ML-r2SCAN shifted to the HSE06 gap predicts that KPdGaO4 [Imma, #74] has a refractive index at a wavelength of 589 nm of 2.31.
ML-r2SCAN meta-GGA gives Au3GaCa2 [Imm2] a solar energy absorption of an opaque layer of 36.6 %.
ML-r2SCAN meta-GGA gives Pt2RhAl [Pmmm] a density ρ of 15.1 g/cc.
ML-r2SCAN+rVV10 predicts that Ga4SbTe3 [P4/mmm] has a VLT (10 nm film) of 15.7 %.